- CaV2O4 (Cmcm), O migration by the interstitial mechanism, charge: -2, path: the easiest: ML-HSE06 on a learned potential's paths migration barrier 0.41 eV
- AgAl3As2O2 (P-4m2), Ag migration by the vacancy mechanism, charge: 1, path: the easiest: ML-r2SCAN+rVV10 on a learned potential's paths migration barrier 0.31 eV
- CuRu2O5 (Cmcm), Cu migration by the interstitial mechanism, charge: 2, path: the easiest: ML-r2SCAN on a learned potential's paths migration barrier 0.53 eV
- La2Ti3O9 (Pmm2), Ti diffusing interstitially, ion charge: 2, path: the easiest: ML-HSE06 on a learned potential's paths migration barrier 1.60 eV
- RaAl2O6 (P-31m), Ra vacancy (V_{Ra}) diffusion, ion charge: 2, path: the easiest: ML-HSE06 on a learned potential's paths migration barrier 1.81 eV
- Cs3VO4 (I-43m), Cs vacancy (v_{Cs}) diffusion, ion charge: 1, path: the easiest: ML-r2SCAN on a learned potential's paths migration barrier 0.35 eV
- Mg4Se3O (P-43m), Mg vacancy (V_{Mg}) diffusion, ion charge: 2, path: the easiest: ML-r2SCAN on a learned potential's paths migration barrier 0.73 eV
- Hf3GeO8 (I-42m), Hf vacancy (V_{Hf}) diffusion, ion charge: 4, path: the easiest: ML-HSE06 on a learned potential's paths migration barrier 2.84 eV
- MgMn3Ir4 (Pmmm), Ir migration by the vacancy mechanism, path: the easiest: ML-r2SCAN on a learned potential's paths migration barrier 2.85 eV
- ScPdSn (F-43m), Sc diffusing interstitially, path: the easiest: ML-r2SCAN on a learned potential's paths migration barrier 1.24 eV
- IrPt (R-3m), Ir vacancy (V_{Ir}) diffusion, path: the easiest: ML-r2SCAN on a learned potential's paths migration barrier 2.10 eV
- K4Y3NpS8 (R-3m), Np migration by the interstitial mechanism, charge: 1, path: the easiest: ML-r2SCAN on a learned potential's paths migration barrier 1.60 eV
- Th2CuC2 (I4/mmm), Cu migration by the interstitial mechanism, path: the easiest: ML-r2SCAN on a learned potential's paths migration barrier 0.45 eV
- BaTm2ZnO5 (Pnma), O vacancy (V_{O}) diffusion, ion charge: -2, path: the easiest: ML-HSE06 on a learned potential's paths migration barrier 0.68 eV
- Ta3Sn (Fm-3m), Ta diffusing interstitially, path: the easiest: ML-r2SCAN on a learned potential's paths migration barrier 0.22 eV
- BeP2 (C2/c), Be diffusing interstitially, ion charge: 2, path: the easiest: ML-r2SCAN on a learned potential's paths migration barrier 0.52 eV
- GaP (F-43m), Ga migration by the vacancy mechanism, charge: 3, path: the easiest: ML-r2SCAN+rVV10 on a learned potential's paths migration barrier 1.97 eV
- KTlMnBr4 (P21/m), Br vacancy (V_{Br}) diffusion, ion charge: -1, path: the easiest: ML-r2SCAN+U+rVV10 on a learned potential's paths migration barrier 0.31 eV
- In3AlAs4 (P-43m), In vacancy (V_{In}) diffusion, ion charge: 3, path: the easiest: ML-HSE06 on a learned potential's paths migration barrier 1.59 eV
- La2Se3 (Fddd), La migration by the interstitial mechanism, charge: 3, path: the easiest: ML-r2SCAN+rVV10 on a learned potential's paths migration barrier 1.61 eV
- Zn2GeO4 (Aem2), O vacancy (V_{O}) diffusion, ion charge: -2, path: the easiest: ML-r2SCAN on a learned potential's paths migration barrier 1.00 eV
- Cs2MnP4O12 (P21/c), P vacancy (V_{P}) diffusion, ion charge: 1, path: the easiest: ML-r2SCAN+U on a learned potential's paths migration barrier 1.82 eV
- BaSrSnGeP4 (I-42d), Ge vacancy (V_{Ge}) diffusion, ion charge: 2, path: the easiest: ML-HSE06 on a learned potential's paths migration barrier 1.36 eV
- Ag3TaTeSe3 (R3m), Ag migration by the vacancy mechanism, charge: 1, path: the easiest: ML-r2SCAN on a learned potential's paths migration barrier 0.62 eV
- Mg8Te7Se (F-43m), Mg diffusing interstitially, ion charge: 2, path: the easiest: ML-HSE06 on a learned potential's paths migration barrier 0.84 eV
- YIn5N6 (P31m), N migration by the interstitial mechanism, path: the easiest: ML-HSE06 on a learned potential's paths migration barrier 1.58 eV
- benitoite-type KCaP3O9, K diffusing interstitially, ion charge: 1, path: the easiest: ML-HSE06 on a learned potential's paths migration barrier 1.10 eV
- Cu3TaTeSe3 (R3m), Cu migration by the vacancy mechanism, charge: 1, path: the easiest: ML-r2SCAN on a learned potential's paths migration barrier 1.04 eV
- RbBF4 (Pnma), Rb vacancy (V_{Rb}) diffusion, ion charge: 1, path: the easiest: ML-HSE06 on a learned potential's paths migration barrier 0.61 eV
- RhPd2Bi (P4/mmm), Pd diffusing interstitially, path: the easiest: ML-r2SCAN on a learned potential's paths migration barrier 0.52 eV
- UCo2Ge2 (P4/nmm), Ge migration by the interstitial mechanism, path: the easiest: ML-r2SCAN on a learned potential's paths migration barrier 0.34 eV
- Sr2GeZrO6 (P21/c), Sr vacancy (V_{Sr}) diffusion, ion charge: 2, path: the easiest: ML-HSE06 on a learned potential's paths migration barrier 3.25 eV